Estimated by a model fitted to DFT

Task: estimate the ML-r2SCAN+rVV10 result for P42/mnm CoGa3(001) on Fm-3m CaSe(100) (remark: this method failed a lab check: work of separation).
Answer: work of separation (WoS) 0.93 J/m^2

Task: estimate the ML-r2SCAN+rVV10 result for hexagonal zirconium (0001) on bct indium (101).
Answer: work of separation (WoS) 2.77 J/m^2